Machine-learning estimates for possibly hypothetical materials.

When PtSn on H-terminated diamond(001) is calculated with ML-r2SCAN with HSE06 band edges (remark: this method failed a lab check), the Schottky barrier height for electrons is 4.91 eV.